| crystal | symmetry | case | functional | remark | result |
|---|---|---|---|---|---|
| Mn3Ni2RhAs3 | Amm2 | - | ML-r2SCAN | - | incompressibility 127 GPa |
| ThB2 | P6/mmm | (10-11) surface | ML-r2SCAN | - | meta-GGA (r2SCAN) adsorption energy for *F -2.67 eV |
| HfBr2Cl2 | Cmmm | - | ML-HSE06 | - | estimated bandgap energy 3.74 eV |
| Sr3CaSn2 | Ibam | - | ML-r2SCAN | - | hole eff. mass 0.61 m_0 |
| a-As18Sb29Se53 | - | - | an ML model of a learned potential | - | specific mass 4.93 g/cm^3 |
| Cd2AgSn | F-43m | - | ML-r2SCAN | - | intrinsic resistivity at 300 K 14.5 μΩ·cm |
| NaSrBiTi3O3F12 | Cc | - | ML-r²SCANh | - | clamped-ion dielectric permittivity ε(∞) 2.85 |
| Fm-3m BaO(100) on R-3m NaErS2(0001) | - | - | ML-r²SCAN+rVV10 with HSE06 band edges | 4f levels left out | barrier height for holes going from BaO to NaErS2 0.28 eV |
| monolayer Bi2Se3 on Rh(100) | - | - | ML-r²SCAN+rVV10 | - | unrelaxed separation energy per unit area 3.67 J m⁻² |
| MgSSe (Se content 50%)–SiGe (Ge content 28.125%) heterointerface, strained to GaAs (001) | - | - | ML-HSE06 + spin-orbit coupling | this method failed a lab check | barrier height for holes going from MgS0.5Se0.5 to Si0.71875Ge0.28125 -1.99 eV |
| Cs2HgO2 | I4/mmm | at 300 K | ML-r²SCAN+rVV10 | - | isotopically pure lattice thermal conductivity 1.63 W m-1 K-1 |
| film of Co2AlSi2(0001) on SrCN2(01-12) | - | - | ML-r²SCAN+rVV10 | this method failed a lab check | work of separation 0.87 J m⁻² |
| Ta5O12 | C2 | - | ML-r²SCAN+U | - | m_e* 1.95 m_0 |
| La2Fe2Ir15 | R-3m | - | ML-r2SCAN | - | plasma frequency ω_p 2.54 eV |
| SrPd6Ga4 | P-6m2 | (30-31) surface plane | an ML model of the study of adsorption in HSE06+D4 (starting from r²SCAN's structures) | - | ΔE_ads(H2O) at the HSE06-D4 level -0.84 eV |
| a-Be0.6Ge0.4O1.2N0.13–4H-SiC interface | - | - | ML-r²SCAN with hybrid band edges | a learned potential made the glass; this method failed a lab check | electron barrier height 0.50 eV |